Predictions of a model fitted to DFT for real and hypothetical materials (not first-principles results).

We ran ML-r2SCAN+rVV10 on Cd(0001)/ZrO2(110) (polar orthorhombic hafnia structure) (remark: this method failed a lab check) and found that its work of separation is 0.80 J m⁻².
We ran ML-r2SCAN+rVV10 on Mo(110) on Mo5Si3(101) (W5Si3 structure) (remark: this method failed a lab check) and found that its work of separation is 4.87 J m⁻².
We ran ML-r2SCAN+rVV10 on Os(0001) on Ru-ended RuSi(111) (caesium chloride structure) (remark: this method failed a lab check) and found that its work of separation is 4.22 J m⁻².
When RuAl(110)/Ga2O3(100) (β-gallia structure) is calculated with ML-r2SCAN+rVV10 (remark: this method failed a lab check), the work of separation is 1.05 J m⁻².